Estimated by a model fitted to DFT

trigonal Ni₂In₃(101̄0) on top of face-centered cubic Au(111) was studied in estimated r2SCAN+rVV10, where its work of interfacial separation equals 2.3 J/m².
Within estimated r2SCAN+rVV10, cubic NiAl(110) on top of cubic HfRu(100) is found to have a work of interfacial separation of 4.1 J/m².
Within estimated r2SCAN+rVV10, MAX-phase Zr₂InN(0001) on top of cubic TbHg(110) is found to have a work of interfacial separation of 2.8 J/m².
Within estimated r2SCAN+rVV10, tetragonal FeNi(001) on top of orthorhombic SrSi₆N₈(010) (remark: this method failed a lab check: work of separation) is found to have a work of interfacial separation of 3.1 J/m².